Predictions of a model fitted to DFT for known or invented materials:

When the In0.25Al0.5625Ga0.1875As0.5Sb0.5/In0.375Al0.625As0.625Sb0.375 heterojunction on a (001) InP substrate is calculated with ML-HSE06 + SOC (remark: this method failed a lab check), the conduction band step from In0.25Al0.5625Ga0.1875As0.5Sb0.5 to In0.375Al0.625As0.625Sb0.375 is -0.08 eV.

When MnS (Fm-3m, #225) is calculated with ML-HSE06 hybrid DFT, the electronic part of the relative permittivity (ε_el) is 6.93.

We ran ML-r2SCAN+rVV10 on Se12H11FO3 (P-1) and found that its heat of formation is -0.44 eV per atom.

We ran ML-GGA-PBEsol on Heusler InAu2U and found that its ρ(300 K) is 64 μΩ cm.

When Y2PdPt (Pmc21) is calculated with ML-r2SCAN+D4, from the Fermi surface, the mean plasma energy ħω_p is 3.69 eV.

When Ba2SrFeN3 (P-3) is calculated with ML-r2SCAN meta-GGA, the optical dielectric constant calculated with r2SCAN is 8.5.

We ran ML-r2SCAN meta-GGA on W17IrAl4TiTa2Zr (F-43m, #216) and found that its incompressibility is 257 GPa.

When Pca21 PtGeSe(010) on Pnma SrCaSi(100) is calculated with ML-r2SCAN+rVV10 with HSE06 band edges, the valence band step from SrCaSi to PtGeSe is -0.41 eV.

When the V_{Tl} defect in SrTl2Se3 (Cc, #9) (in the growth that favours it most) is calculated with ML-r2SCAN with HSE06 band edges (remark: further charges may be stable), the defect formation energy at mid-gap is 0.62 eV.

When H2Si2O3 (C2) is calculated with ML-r2SCAN meta-GGA, the hole mass is 5.2 mₑ.

We ran ML-r2SCAN meta-GGA on CrBeCs2S4 (Fddd, #70) and found that its incompressibility is 18.6 GPa.

When Au4Sn3Mn6Ca4Li27 (R-3m, #166) is calculated with ML-r2SCAN meta-GGA, the ω_p is 2.32 eV.

When the (001) Fe7Zr surface (P4/mmm, #123) is calculated with ML-r2SCAN+rVV10, the specific surface energy is 2.39 J/m².

We ran ML-r2SCAN meta-GGA on K3LaV2O8 (P21/m) and found that its estimated E_g is 4.19 eV.

When Ga5CoCe (P4/mmm, #123) is calculated with ML-r2SCAN meta-GGA, the ω_p is 3.54 eV.

We ran an ML model of a learned potential on a-As35Sb11Te11S43 (at.%) and found that its density is 3.87 g/cm3.

We ran ML-r2SCAN+rVV10 on single-layer InSe in contact with Pd (110) and found that its unrelaxed work of adhesion is 1.36 J/m².

When BaNb(SO4)2 (P-3) is calculated with ML-HSE06 hybrid DFT, the estimated E_g is 2.45 eV.

We ran ML-r2SCAN meta-GGA on Al2PdSc (Cmcm, #63) and found that its ω_p is 4.12 eV.

We ran ML-r2SCAN meta-GGA on Zn5GaNi6 (Cmmm, #65) and found that its incompressibility is 172 GPa.

We ran ML-r2SCAN with HSE06 band edges on the 4H-SiC (0001)/NiZn interface (remark: this method failed a lab check) and found that its electron barrier height is 1.37 eV.

When rock-salt LiI (100)/tetragonal TeO2 (100) is calculated with ML-r2SCAN+rVV10 (remark: this method failed a lab check), the work of separation is 0.40 J/m².

When Bi3Cu2CoIn3Mg2Ba (P21/m, #11) is calculated with ML-r2SCAN meta-GGA, the estimated E_g is 0.00 eV.

We ran ML-r2SCAN meta-GGA on a-Si0.56La0.29Mg0.15O1.283N0.282 (remark: a learned potential made the glass) and found that its per-atom formation energy is -2.82 eV per atom.

When CuRh2Mg3 (Cmmm, #65) is calculated with ML-r2SCAN meta-GGA, the incompressibility is 110 GPa.

When NbNi15Si4 (P4/mmm) is calculated with ML-r2SCAN meta-GGA, the ω_p is 1.82 eV.

We ran ML-r2SCAN+rVV10 on the (110) RhTe2 surface (C2/m, #12) and found that its vacuum work function is 5.09 eV.

When the (10-14) LaKO2 surface (R-3m, #166) (from the bulk band edges) is calculated with ML-r2SCAN meta-GGA, the ionization potential (IP) is 4.03 eV.

When the (10-10) ScZnLa3S7 surface (P63, #173) is calculated with an ML model of the study of adsorption in HSE06 (starting from r2SCAN's structures), the ΔE_Cl* (HSE06) is -0.50 eV.

We ran ML-r2SCAN+rVV10 on single-layer GeSe in contact with CoSi2 (111) and found that its unrelaxed work of adhesion is 1.22 J/m².

When the (110) Al2PdSr2 surface (Immm, #71) is calculated with ML-r2SCAN meta-GGA, the specific surface energy is 0.64 J/m².

We ran ML-r2SCAN+rVV10 on Sc2CuSb4 (P-4m2) and found that its shear modulus μ is 33.6 GPa.